* PbZrO3/CaGe0.25Hf0.75O3 heterojunction on a (001) AgNbO3 substrate: an ML model of a dielectric-dependent hybrid+SOC (remark: this method failed a lab check) valence band discontinuity ΔEv (positive if higher in PbZrO3) 1.24 eV
* BaTiO3/NaSbO3 on K0.5Na0.5TaO3(001): an ML model of a dielectric-dependent hybrid+SOC (remark: this method failed a lab check) valence band discontinuity ΔEv (positive if higher in BaTiO3) 0.96 eV
* Bi0.5La0.5InO3/La0.5Bi0.5Al0.25Lu0.75O3 heterojunction on a (001) KTaO3 substrate: an ML model of a dielectric-dependent hybrid+SOC (remark: this method failed a lab check) valence band discontinuity ΔEv (positive if higher in La0.5Bi0.5InO3) -0.14 eV
* KTaO3/Sr0.5Ba0.5HfO3 heterojunction on a (001) LaInO3 substrate: an ML model of a dielectric-dependent hybrid+SOC (remark: this method failed a lab check) valence band discontinuity ΔEv (positive if higher in KTaO3) 0.40 eV
* β-Al0.75In0.5Ga0.75O3/β-Ga1.5Al0.5O3 heterojunction on a (001) β-Al1.25In0.5Ga0.25O3 substrate: an ML model of a dielectric-dependent hybrid+SOC (remark: this method failed a lab check) valence band discontinuity ΔEv (positive if higher in β-Al0.75In0.5Ga0.75O3) 0.03 eV
* SrSnO3/Ba0.5Pb0.5ZrO3 on SrTiO3(001): an ML model of a dielectric-dependent hybrid+SOC (remark: this method failed a lab check) valence band discontinuity ΔEv (positive if higher in SrSnO3) -1.43 eV
* SrZrO3/CaSn0.25Zr0.75O3 heterojunction on a (001) Sr0.5Pb0.5Zr0.5Hf0.5O3 substrate: an ML model of a dielectric-dependent hybrid+SOC (remark: this method failed a lab check) valence band discontinuity ΔEv (positive if higher in SrZrO3) -0.01 eV
* KTaO3/NaSbO3 heterojunction on a (001) SrTiO3 substrate: an ML model of a dielectric-dependent hybrid+SOC (remark: this method failed a lab check) valence band discontinuity ΔEv (positive if higher in KTaO3) 0.53 eV
* β-Al1.25In0.5Ga0.25O3/β-Al0.5In0.25Ga1.25O3 heterojunction on a (001) β-Al0.75In0.25GaO3 substrate: an ML model of a dielectric-dependent hybrid+SOC (remark: this method failed a lab check) valence band discontinuity ΔEv (positive if higher in β-Al1.25In0.5Ga0.25O3) -0.18 eV
* YInO3/PbTiO3 heterojunction on a (001) Ba0.5Pb0.5Zr0.5Sn0.5O3 substrate: an ML model of a dielectric-dependent hybrid+SOC (remark: this method failed a lab check) valence band discontinuity ΔEv (positive if higher in YInO3) -0.94 eV
* PbTi0.75Hf0.25O3/CaSnO3 heterojunction on a (001) KTaO3 substrate: an ML model of a dielectric-dependent hybrid+SOC (remark: this method failed a lab check) valence band discontinuity ΔEv (positive if higher in PbHf0.25Ti0.75O3) 1.78 eV
* NaTaO3/Sr0.5Ca0.5ZrO3 on PbSnO3(001): an ML model of a dielectric-dependent hybrid+SOC (remark: this method failed a lab check) valence band discontinuity ΔEv (positive if higher in NaTaO3) 0.52 eV
* Ba0.5Ca0.5Sn0.5Ti0.5O3/AgTaO3 heterojunction on a (001) SrSnO3 substrate: an ML model of a dielectric-dependent hybrid+SOC (remark: this method failed a lab check) valence band discontinuity ΔEv (positive if higher in Ba0.5Ca0.5Sn0.5Ti0.5O3) -0.87 eV
* NaTaO3/LaScO3 heterojunction on a (001) LSAT substrate: an ML model of a dielectric-dependent hybrid+SOC (remark: this method failed a lab check) valence band discontinuity ΔEv (positive if higher in NaTaO3) -0.45 eV
* KNb0.5Ta0.5O3/SrTi0.25Sn0.75O3 heterojunction on a (001) Sr0.5Ca0.5HfO3 substrate: an ML model of a dielectric-dependent hybrid+SOC (remark: this method failed a lab check) valence band discontinuity ΔEv (positive if higher in KTa0.5Nb0.5O3) 0.45 eV
* β-Ga1.5Al0.5O3/β-Ga0.75Al1.25O3 heterojunction on a (−201) β-Al0.25In0.25Ga1.5O3 substrate: an ML model of a dielectric-dependent hybrid+SOC (remark: this method failed a lab check) valence band discontinuity ΔEv (positive if higher in β-Al0.5Ga1.5O3) 0.25 eV
* β-Ga2O3/β-Ga0.5Al1.5O3 heterojunction on a (001) β-Al0.25In0.25Ga1.5O3 substrate: an ML model of a dielectric-dependent hybrid+SOC (remark: this method failed a lab check) valence band discontinuity ΔEv (positive if higher in β-Ga2O3) 0.28 eV
* β-In0.5Ga1.5O3/β-Al0.25In0.5Ga1.25O3 on β-Al0.75In0.5Ga0.75O3(−201): an ML model of a dielectric-dependent hybrid+SOC (remark: this method failed a lab check) valence band discontinuity ΔEv (positive if higher in β-In0.5Ga1.5O3) -0.05 eV
* β-Al1.25In0.25Ga0.5O3/β-Al0.75In0.25GaO3 on β-Al1.25Ga0.75O3(001): an ML model of a dielectric-dependent hybrid+SOC (remark: this method failed a lab check) valence band discontinuity ΔEv (positive if higher in β-Al1.25In0.25Ga0.5O3) -0.19 eV
* KTaO3/LaLu0.25Sc0.75O3 heterojunction on a (001) AgTaO3 substrate: an ML model of a dielectric-dependent hybrid+SOC (remark: this method failed a lab check) valence band discontinuity ΔEv (positive if higher in KTaO3) -0.53 eV
* NaSbO3/La0.5Bi0.5GaO3 on Sr0.5Ca0.5TiO3(001): an ML model of a dielectric-dependent hybrid+SOC (remark: this method failed a lab check) valence band discontinuity ΔEv (positive if higher in NaSbO3) -1.62 eV
* SrGeO3/PbSn0.25Ti0.75O3 on SrZr0.5Hf0.5O3(001): an ML model of a dielectric-dependent hybrid+SOC (remark: this method failed a lab check) valence band discontinuity ΔEv (positive if higher in SrGeO3) -0.55 eV
* La0.5Y0.5GaO3/Sr0.5Ca0.5SnO3 on Y0.5Bi0.5ScO3(001): an ML model of a dielectric-dependent hybrid+SOC (remark: this method failed a lab check) valence band discontinuity ΔEv (positive if higher in La0.5Y0.5GaO3) 0.66 eV
* β-Al0.5Ga1.5O3/β-Al1.25In0.25Ga0.5O3 on β-Al0.25In0.25Ga1.5O3(010): an ML model of a dielectric-dependent hybrid+SOC (remark: this method failed a lab check) valence band discontinuity ΔEv (positive if higher in β-Al0.5Ga1.5O3) 0.23 eV
* KNbO3/SrZr0.75Ti0.25O3 on PbSn0.5Ti0.5O3(001): an ML model of a dielectric-dependent hybrid+SOC (remark: this method failed a lab check) valence band discontinuity ΔEv (positive if higher in KNbO3) 0.40 eV
* β-In0.5Al1.5O3/β-Ga0.75Al1.25O3 heterojunction on a (001) β-Al0.25Ga1.75O3 substrate: an ML model of a dielectric-dependent hybrid+SOC (remark: this method failed a lab check) valence band discontinuity ΔEv (positive if higher in β-Al1.5In0.5O3) -0.02 eV
* PbTiO3/BiInO3 heterojunction on a (001) PbZrO3 substrate: an ML model of a dielectric-dependent hybrid+SOC (remark: this method failed a lab check) valence band discontinuity ΔEv (positive if higher in PbTiO3) 0.31 eV
* SrSn0.75Zr0.25O3/Ba0.5Sr0.5Zr0.25Hf0.75O3 heterojunction on a (001) NaTa0.5Sb0.5O3 substrate: an ML model of a dielectric-dependent hybrid+SOC (remark: this method failed a lab check) valence band discontinuity ΔEv (positive if higher in SrZr0.25Sn0.75O3) -0.24 eV
* NaSbO3/LaSc0.5Al0.5O3 heterojunction on a (001) LSAT substrate: an ML model of a dielectric-dependent hybrid+SOC (remark: this method failed a lab check) valence band discontinuity ΔEv (positive if higher in NaSbO3) -0.86 eV
* β-Al1.5In0.5O3/β-Al0.75In0.5Ga0.75O3 on β-AlIn0.25Ga0.75O3(−201): an ML model of a dielectric-dependent hybrid+SOC (remark: this method failed a lab check) valence band discontinuity ΔEv (positive if higher in β-Al1.5In0.5O3) -0.35 eV
* AgNb0.75Ta0.25O3/Ba0.5Sr0.5Zr0.75Sn0.25O3 heterojunction on a (001) KNbO3 substrate: an ML model of a dielectric-dependent hybrid+SOC (remark: this method failed a lab check) valence band discontinuity ΔEv (positive if higher in AgTa0.25Nb0.75O3) 1.16 eV
* AgTaO3/LaSc0.5Ga0.5O3 heterojunction on a (001) KTa0.5Nb0.5O3 substrate: an ML model of a dielectric-dependent hybrid+SOC (remark: this method failed a lab check) valence band discontinuity ΔEv (positive if higher in AgTaO3) 0.63 eV